Surrogate-model predictions for known or invented materials (not calculations).

We ran ML-r²SCAN and HSE06 on GdSO4Br in P2_1/c and found that its ion-clamped dielectric constant is 3.16.

We ran ML-HSE06, on the structure from r²SCAN+U on the manganese vanadium oxide MnVO4 in Cmmm and found that its high-frequency dielectric constant (HSE06) is 7.33.

When LaSCl in Pnma is calculated with ML-r²SCAN and r²SCAN+rVV10, the ion-clamped dielectric constant is 5.40.

When sodium hydride (NaH) in P6_3/mmc is calculated with ML-r2SCAN, the ion-clamped dielectric constant (r²SCAN) is 2.71.

When Gd2ZrTi2VO11 in C2/m is calculated with ML-HSE06, the ion-clamped dielectric constant is 4.77.

We ran ML-r2SCAN on gallium orthoniobate (GaNbO4) in Pnna and found that its ion-clamped dielectric constant (r²SCAN) is 4.85.

When Ti(AsO4)F in C2/c is calculated with ML-r2SCAN, the ion-clamped dielectric constant is 3.93.

We ran ML-HSE06 on Gd4At3IO4 in Pm and found that its ion-clamped dielectric constant is 4.79.

We ran ML-r²SCAN and HSE06 on BaCuSe2O6 in Pmn2_1 and found that its ion-clamped dielectric constant is 3.31.

When DyMgInS4 in P4/nnc is calculated with ML-r2SCAN, the ion-clamped dielectric constant is 5.40.

When SrNi2TeO6 in R-3 is calculated with ML-r2SCAN, the ion-clamped dielectric constant is 3.83.

When BiCo4Al3Ba8O20 in P1 is calculated with ML-HSE06, the ion-clamped dielectric constant is 3.96.